Im-3m Mo(110) on Pnma PdSi(111), fit 2 by ML-r²SCAN+rVV10 (remark: this method failed a lab check) -> work of separation 4.07 J/m²
Ca$_4$TiS$_3$O$_3$ [No. 167] by ML-HSE -> high-frequency relative permittivity 4.97
Ba$_2$Ca$_3$PSe$_8$S$_3$ [No. 2], at T = 300 K by ML-r²SCAN+rVV10 -> κ$_L$ (isotopically pure) 0.67 W/(m·K)
interface between Er$_5$Si$_3$ and GaN (000$\bar{1}$) by ML-r²SCAN with HSE06 band edges (remark: this method failed a lab check; 4f levels left out) -> Schottky barrier height for electrons 0.54 eV
boron in ruthenium at 800 K by ML-r²SCAN -> segregation free energy at grain boundaries (ΔF$_{seg}$) -1.60 eV
Ca$_8$Ti$_2$Au [No. 8] by ML-r²SCAN -> Drude plasma energy ħΩ_p 1.48 eV
single-layer h-BN in contact with Mo (100) by ML-r²SCAN+rVV10 -> W$_{ad}$ (unrelaxed) 1.50 J/m²
a-ZrO$_2$/Mo$_3$Ti interface, with 2 interfacial O atoms per nm² by ML-r²SCAN (remark: a learned potential made the glass) -> W$_{sep}$ (unrelaxed) 3.41 J/m²
indium(III) phosphide [No. 216], S-for-P substitution (S$_\text{P}$), in the growth limit that most favours this defect by ML-r²SCAN+rVV10 with HSE06 band edges (remark: further charges may be stable) -> formation energy with the Fermi level at midgap -0.04 eV
tetragonal ZnSiAs$_2$ (101)/cubic LaAlO$_3$ (100) interface by ML-r²SCAN+rVV10 (remark: this method failed a lab check) -> work of separation 0.90 J/m²
AGS [No. 122], diffusion of interstitial Ag, ion charge: 1, path: the easiest by ML-r²SCAN+rVV10 on a learned potential's paths -> migration energy barrier 0.02 eV
cadmium zirconate [No. 62], migration of the O vacancy, ion charge: -2, path: the easiest by ML-HSE06 on a learned potential's paths -> migration energy barrier 0.61 eV